# Approximate values from a learned model for possibly hypothetical materials

At the ML-DFT-r2SCAN level, a dilute Mg solute in Sn in Fm-3m shows a ΔH_sol (elemental solute reference) of -0.01 eV.
At the ML-DFT-r2SCAN level, a dilute Si solute in Pt in Fm-3m shows a ΔH_sol (elemental solute reference) of -1.40 eV.
According to ML-DFT-r2SCAN, Ag at infinite dilution in Hf in P63/mmc, #194 has a ΔH_sol (elemental solute reference) of 0.45 eV.
At the ML-DFT-r2SCAN level, Sr at infinite dilution in Al in P63/mmc, #194 shows a ΔH_sol (elemental solute reference) of 1.43 eV.
According to ML-DFT-r2SCAN, a dilute Ir solute in Mo in Im-3m has a ΔH_sol (elemental solute reference) of 0.34 eV.
According to ML-DFT-r2SCAN, Au at infinite dilution in body-centered tetragonal In has a ΔH_sol (elemental solute reference) of 0.04 eV.
According to ML-r²SCAN+rVV10, a dilute substitutional oxygen impurity (OC) in C in P63/mmc, #194 has a ΔH_sol (elemental solute reference) of 3.23 eV.
According to ML-DFT-r2SCAN, a dilute Ti solute in W in Im-3m has a ΔH_sol (elemental solute reference) of -0.75 eV.